{"formula": "Co2Zr13", "sg": "No. 2", "xc": "ML-r2SCAN", "absorptive part of the interband relative permittivity at 5 eV": 8.29}
{"formula": "Ru2Y3Ge", "sg": "No. 123", "xc": "ML-r2SCAN", "absorptive part of the interband relative permittivity at 5 eV": 9.2}
{"formula": "Au4PtAl", "sg": "No. 5", "xc": "ML-r2SCAN", "absorptive part of the interband relative permittivity at 5 eV": 5.75}
{"formula": "Pt6TiY", "sg": "No. 123", "xc": "ML-r2SCAN", "absorptive part of the interband relative permittivity at 5 eV": 8.6}
{"formula": "Sr5Zn6", "sg": "Cmmm", "xc": "ML-r2SCAN", "absorptive part of the interband relative permittivity at 5 eV": 3.09}
{"formula": "Mn3CuS", "sg": "Pnma", "xc": "ML-r2SCAN", "absorptive part of the interband relative permittivity at 5 eV": 7.00}
{"formula": "Pt4Ir4NbLa3", "sg": "No. 63", "xc": "ML-r2SCAN", "absorptive part of the interband relative permittivity at 5 eV": 9.9}
{"formula": "Ir3Ca2Li", "sg": "No. 123", "xc": "ML-r2SCAN", "absorptive part of the interband relative permittivity at 5 eV": 5.86}
{"formula": "RuGeIr4Ga2", "sg": "No. 123", "xc": "ML-r2SCAN", "absorptive part of the interband relative permittivity at 5 eV": 8.8}
{"formula": "Co6Fe6Zn7La9Ba6", "sg": "No. 123", "xc": "ML-r2SCAN", "absorptive part of the interband relative permittivity at 5 eV": 4.51}
{"formula": "Mg3NbHf4", "sg": "No. 123", "xc": "ML-r2SCAN", "absorptive part of the interband relative permittivity at 5 eV": 6.97}
{"formula": "Hf5ZnAs3", "sg": "P63/mcm", "xc": "ML-r2SCAN", "absorptive part of the interband relative permittivity at 5 eV": 11.1}
{"formula": "Ba2AuIn8", "sg": "P4/mmm", "xc": "ML-r2SCAN", "absorptive part of the interband relative permittivity at 5 eV": 4.13}
{"formula": "HgAuMn", "sg": "No. 107", "xc": "ML-r2SCAN", "absorptive part of the interband relative permittivity at 5 eV": 5.35}
{"formula": "V3Cu3S8", "sg": "No. 166", "xc": "ML-r2SCAN", "absorptive part of the interband relative permittivity at 5 eV": 6.06}
{"formula": "Al3Ag4Mg2", "sg": "No. 70", "xc": "ML-r2SCAN", "absorptive part of the interband relative permittivity at 5 eV": 2.54}
{"formula": "In6NBi2", "sg": "No. 25", "xc": "ML-r2SCAN+rVV10", "absorptive part of the interband relative permittivity at 5 eV": 4.19}
{"formula": "OsGa2Tb2", "sg": "No. 186", "xc": "ML-r2SCAN", "absorptive part of the interband relative permittivity at 5 eV": 8.9}
{"formula": "RuYMg", "sg": "No. 107", "xc": "ML-r2SCAN+rVV10", "absorptive part of the interband relative permittivity at 5 eV": 7.18}
{"formula": "Zr3RhPt2InAl2", "sg": "Amm2", "xc": "ML-r2SCAN", "absorptive part of the interband relative permittivity at 5 eV": 10.9}
{"formula": "Ag4MgSr2Ge3", "sg": "No. 115", "xc": "ML-r2SCAN", "absorptive part of the interband relative permittivity at 5 eV": 5.22}
{"formula": "Bi2VHf6", "sg": "No. 189", "xc": "ML-r2SCAN", "absorptive part of the interband relative permittivity at 5 eV": 10.5}
{"formula": "Rh4Ta3Mg", "sg": "No. 166", "xc": "ML-r2SCAN", "absorptive part of the interband relative permittivity at 5 eV": 12.9}
{"formula": "W3Ga4Al6Li2", "sg": "No. 8", "xc": "ML-r2SCAN", "absorptive part of the interband relative permittivity at 5 eV": 14.9}